an ML model of a dielectric-dependent hybrid+SOC gives CaSnO3/PbHf0.5Ti0.5O3 on SrTiO3(001) (remark: this method failed a lab check) a valence band lineup (CaSnO<sub>3</sub> measured from PbHf<sub>0.5</sub>Ti<sub>0.5</sub>O<sub>3</sub>) of -1.81 eV.
ML-r²SCAN+rVV10 predicts that La<sub>2</sub>ThO<sub>4</sub>Te(102) surface in P4/mmm has an ionization energy of 3.57 eV.
ML-r²SCAN with HSE06 band edges gives a Pd<sub>3</sub>Pb/AlGaN<sub>2</sub>(000-1) Schottky contact (remark: this method failed a lab check) an electron injection barrier of 2.91 eV.
ML-r²SCAN+rVV10 with HSE06 band edges gives a marcasite-type NiSb<sub>2</sub>(010)/zircon-type GdVO<sub>4</sub>(100) stack (remark: this method failed a lab check; 4f levels left out) an electron injection barrier of 0.59 eV.
ML-r2SCAN meta-GGA gives Nb<sub>3</sub>AgC in Pm-3m a predicted E<sub>gap</sub> of 0.00 eV.
ML-r²SCAN+rVV10 gives PtSiSb<sub>2</sub> in Cmc2<sub>1</sub> a bulk elastic modulus of 106 GPa.
ML-r²SCAN with HSE06 band edges gives a Be monovacancy in Ca<sub>6</sub>Be<sub>10</sub>Zn<sub>9</sub>O<sub>25</sub> in P2<sub>1</sub>/c (remark: further charges may be stable) a (+/0) charge transition level above the VBM of 0.83 eV.
ML-r²SCAN+rVV10 predicts that Au(110)/Bi<sub>2</sub>Se<sub>3</sub> monolayer has a work of separation without relaxation of 0.82 J m-2.
ML-HSE06 hybrid DFT predicts that N replacing O in GdSnTaO<sub>6</sub> in P2<sub>1</sub>/c (remark: further charges may be stable) has a (0/-) charge transition level above the VBM of 2.26 eV.
ML-r2SCAN meta-GGA gives Rb3MoSe3(PSe4) in C2/m a low-frequency dielectric constant of 7.9.
ML-r2SCAN meta-GGA gives Sc<sub>2</sub>O in P-3m1 an average linear thermal expansivity at T = 300 K of 9.6 10⁻⁶/K.
ML-r²SCAN+U gives Ba<sub>2</sub>NiF<sub>6</sub> in P-3m1 a hole mass of 17.6 m_0.
ML-r²SCAN and r²SCAN+rVV10 gives Cu<sub>2</sub>Zn<sub>3</sub>S<sub>4</sub> in P2<sub>1</sub>/c a high-frequency dielectric constant ε<sub>∞</sub> of 7.38.
ML-r²SCAN+rVV10 gives C2/m As2Te3(201) on Cmc21 Y3GaO6(110) (remark: this method failed a lab check) a work of separation per unit area of 0.38 J m-2.
ML-r²SCAN+rVV10 with HSE06 band edges gives cubic CuI(110) with a cubic GaSb(110) overlayer a valence band lineup (GaSb measured from CuI) of 0.91 eV.
ML-r2SCAN meta-GGA gives NaBGeO4 in Pnma a hole mass of 4.7 m_0.
an ML model of a dielectric-dependent hybrid+SOC gives PbHfO3/SrZrO3 on LaInO3(001) (remark: this method failed a lab check) a valence band lineup (PbHfO<sub>3</sub> measured from SrZrO<sub>3</sub>) of 1.22 eV.
ML-r2SCAN meta-GGA gives Sr<sub>2</sub>AlGeP in P2<sub>1</sub>/m a modulus of rigidity (G) of 22.9 GPa.
ML-r2SCAN meta-GGA gives amorphous Si<sub>0.44</sub>Zn<sub>0.33</sub>In<sub>0.13</sub>Al<sub>0.1</sub>O<sub>1.555</sub> (remark: a learned potential made the glass) an ε<sub>s</sub> of 8.1.
an ML model of a dielectric-dependent hybrid+SOC predicts that β-AlIn0.25Ga0.75O3/β-Al1.25In0.25Ga0.5O3 on β-AlGaO3(001) (remark: this method failed a lab check) has a valence band lineup (β-AlIn<sub>0.25</sub>Ga<sub>0.75</sub>O<sub>3</sub> measured from β-Al<sub>1.25</sub>In<sub>0.25</sub>Ga<sub>0.5</sub>O<sub>3</sub>) of 0.08 eV.
ML-r2SCAN meta-GGA gives Fr<sub>3</sub>AlF<sub>6</sub> in Fm-3m a bulk elastic modulus of 33.7 GPa.
ML-PBEsol+U predicts that SiTa<sub>3</sub>(PO<sub>4</sub>)<sub>6</sub> in R3 has a high-frequency dielectric constant ε<sub>∞</sub> of 3.44.
an ML model of the study of adsorption in HSE06 (starting from r²SCAN+rVV10's structures) predicts that CaPd<sub>6</sub>Sn(114) surface in P4/mmm has a HSE06 ΔE<sub>ads</sub>(O) of 0.90 eV.
ML-r2SCAN meta-GGA predicts that Sr<sub>2</sub>Al<sub>15</sub>Zn<sub>7</sub>Ni<sub>6</sub> in Fm-3m has a predicted E<sub>gap</sub> of 0.00 eV.
ML-r²SCAN+rVV10 predicts that P21/c TaON(100) on Fm-3m PtIn2(111), fit 3 (remark: this method failed a lab check) has a work of separation per unit area of 0.87 J m-2.
ML-r2SCAN meta-GGA gives SmInSb<sub>2</sub> in C222<sub>1</sub> a ΔE<sub>f</sub> of -0.74 eV atom⁻¹.
ML-HSE06+SOC gives a Si<sub>1−x</sub>Ge<sub>x</sub> (x = 0.96875)/Si<sub>1−x</sub>Ge<sub>x</sub> (x = 0.125) heterostructure, coherently strained to (001)-oriented Si<sub>0.25</sub>Ge<sub>0.75</sub> (remark: this method failed a lab check) a valence band lineup (Si<sub>0.03125</sub>Ge<sub>0.96875</sub> measured from Si<sub>0.875</sub>Ge<sub>0.125</sub>) of 0.56 eV.
ML-r²SCAN+rVV10 predicts that amorphous Ti<sub>0.45</sub>B<sub>0.34</sub>Nb<sub>0.21</sub>O<sub>1.935</sub> (remark: a learned potential made the glass) has a Young's modulus of 81 GPa.
ML-r²SCAN+rVV10 gives a cubic BaF<sub>2</sub>(110)/cubic AlP(110) junction (remark: this method failed a lab check) a work of separation per unit area of 1.07 J m-2.
ML-r²SCAN+rVV10 with HSE06 band edges gives Tl(0001) on CeO2(110) (fluorite structure) an electron injection barrier of 0.98 eV.
an ML model of the study of adsorption in HSE06 (starting from r²SCAN's structures) predicts that the (001) surface of Hf2Ni3Ag in P4mm has a HSE06 ΔE<sub>ads</sub>(H) of -0.63 eV.
ML-r2SCAN meta-GGA predicts that La<sub>3</sub>Ag<sub>2</sub>Ga<sub>4</sub> in P1 has a bare plasma frequency ω<sub>pl</sub> of 2.28 eV.